This document contains no calculations or measurements, only machine-learned estimates of what each named method would give. Some random noise has been added.

The estimated HSE06 binding energy (neutral pair relative to its separate neutral parts, positive if bound) for Cd on a host lattice site paired with a single vacancy at nearest-neighbour distance in Ge (Fd-3m) is about 1.6 eV.
With the estimated HSE06 functional, the total binding energy (energy released on assembling the neutral cluster from isolated neutral defects) for the vacancy-dopant cluster C3BiV in germanium works out to 2.9 eV.
For a system consisting of the 1NN complex of Mg substituting for Ge with Zr on the Ge sublattice in germanium, the estimated HSE06 binding energy (separated minus paired, all defects neutral) is 1.3 eV.
Q: What is the estimated HSE06 neutral-pair binding energy (positive when the pair is more stable than its separate neutral parts) for a single Cl atom replacing As paired with the Ti interstitial at nearest-neighbour distance in AlAs (F-43m)? A: 0.5 eV.
Estimated HSE06 | a single Nb interstitial and the H_O substitutional defect in adjacent positions in the HfSiO4 (I41/amd) lattice | complex binding energy (sum of the two neutral formation energies minus that of the neutral pair) | 2.6 eV
Result for one S atom in place of a host Ge atom at the amorphous Ga2O3/Ge(001) interface (remark: an idealized interface; a learned potential made the glass), estimated r2SCAN level, segregation energy (final minus initial energy as the dopant leaves the semiconductor interior for the best interface site): -1.3 eV.
Result for B-ended aluminium diboride-type HfB2(0001) covered first with 10.1 O atoms per square nanometre and then with Ru(0001) (remark: not checked against measurements), estimated r2SCAN level, relaxed interfacial work of separation: about 0.9 J/m².
We report the estimated r2SCAN work of separation (relaxed separated slabs minus the joined interface, per unit area, with the impurity on its preferred side) for TiN(001) on LaAlO3(11-20) (rhombohedral perovskite structure) with an amount of H equivalent to 0.50 ML between them (remark: not checked against measurements) as about 0.0 J/m².
In the case of a substitutional Sn atom at the interface between Ti3Pt5 and Si(111) (remark: an idealized interface), the interface segregation energy (referenced to the dopant inside the semiconductor, negative if the best interface site attracts it) from estimated r2SCAN is -0.2 eV.
As for Al substituting for Si paired with Au at a site normally held by Ge at nearest-neighbour distance in SiGe, the binding energy (separated minus paired, all defects neutral) with estimated HSE06 comes out at about 0.5 eV.
For Sc substituting for Ge as a nearest neighbour of a single Se atom replacing Ge in SiGe, ordered as zinc blende (the real alloy is random) (remark: all defects neutral), the pairwise binding energy expected from estimated HSE06 is 1.4 eV.
The estimated HSE06 prediction for the pair binding energy (energy of the isolated neutral defects minus that of the neutral pair) of the Na-on-Si substitution directly beside P at a site normally held by Si in SiGe is 1.4 eV.
For reference, the estimated r2SCAN interfacial segregation energy for the Ru_i defect placed at the Be-on-Si(110) interface (remark: an idealized interface) is -2.0 eV.
We report the estimated HSE06 incremental binding energy (separate cluster and interstitial minus the combined complex, all neutral) for Si containing one Pt atom in an interstitial position attached to a single ZnV defect as 4.4 eV.
Based on estimated HSE06, the capture energy (drop in energy on adding one neutral interstitial to the neutral cluster) for a single Hf interstitial bound to the Sb2V cluster in silicon is estimated at 2.78 eV.
The estimated HSE06 value of the defect-defect binding energy for substitutional As on the O site immediately neighbouring interstitial Pd in SrTiO3 (I4/mcm) (remark: all defects neutral) is 3.5 eV.
For the CuTe/Si(001) heterointerface hosting the As-on-Si substitution (remark: an idealized interface), we find the estimated r2SCAN segregation energy per atom (most stable interface position minus a position inside the semiconductor) to be -0.32 eV.
